Task: estimate the ML-r²SCAN result for a (131)-oriented monoclinic Zr21Ti3Pt32 surface (C2/m).
Answer: work function 4.08 eV

Task: estimate the ML-r²SCAN result for the (11-1) surface of AgAu3Ga2 (C2/c).
Answer: work function 4.53 eV